Surrogate-model predictions

The nearest-neighbour configuration of substitutional Ge on the Si site and W at a site normally held by C in 4H-SiC in P63mc was studied in estimated HSE06, where its energy gain upon Ge_Si(0) + W_C(0) → Ge_Si–W_C(0) equals 0.11 eV.
The Sc_Hf-Ta_Hf complex in polar orthorhombic HfO2 was studied in ML-HSE06, where its E_B (neutral) equals 4.22 eV.
As in place of one Si atom paired with an extra, interstitial Be atom in silicon was studied in surrogate HSE06, where its stabilization energy of the pair in As_Si(+1) + Be_i(0) → As_Si–Be_i(+1) equals 0.29 eV.
Within ML-HSE06, interstitial O next to W on the Al sublattice in α-Al2O3 is found to have a neutral-state association energy of 3.28 eV.